# Values estimated by a neural network (not calculations)

- hexagonal MoRh<sub>2</sub>Cu intermetallic in No. 194: ML-r²SCAN imaginary part of the interband dielectric function at 1.5 eV 43.2
- monoclinic Y<sub>4</sub>Ni<sub>3</sub>C<sub>5</sub> (yttrium nickel carbide) in No. 12: ML-r²SCAN imaginary part of the interband dielectric function at 1.5 eV 15.5
- rhombohedral Ra<sub>2</sub>Al<sub>2</sub>Si<sub>3</sub> (radium aluminum silicide) in No. 146: ML-r²SCAN imaginary part of the interband dielectric function at 1.5 eV 13.3
- cubic Hf<sub>3</sub>Sn intermetallic in No. 223: ML-r²SCAN imaginary part of the interband dielectric function at 1.5 eV 26.8
- monoclinic Ca<sub>2</sub>Ni<sub>2</sub>Bi<sub>3</sub> intermetallic in No. 12: ML-r²SCAN+rVV10 imaginary part of the interband dielectric function at 1.5 eV 20.6
- rhombohedral Zr<sub>6</sub>RhPt intermetallic in No. 148: ML-r²SCAN imaginary part of the interband dielectric function at 1.5 eV 36.7
- hexagonal NbPdGe (niobium palladium germanide) in No. 187: ML-r²SCAN imaginary part of the interband dielectric function at 1.5 eV 26.4
- stannite-type ZnAg<sub>2</sub>GeSe<sub>4</sub>: ML-r²SCAN imaginary part of the interband dielectric function at 1.5 eV 3.23
- tetragonal Ba<sub>4</sub>SnBi<sub>3</sub> intermetallic in No. 87: ML-r²SCAN+rVV10 imaginary part of the interband dielectric function at 1.5 eV 8.7
- tetragonal Eu<sub>2</sub>Cu<sub>3</sub>AgAs<sub>4</sub> (europium copper silver arsenide) in No. 115: ML-r²SCAN imaginary part of the interband dielectric function at 1.5 eV 8.1
- Se5Rh2Zn in I4/mcm: ML-r²SCAN imaginary part of the interband dielectric function at 1.5 eV 14.2
- MnTeSe in P2/m: ML-r²SCAN imaginary part of the interband dielectric function at 1.5 eV 16.5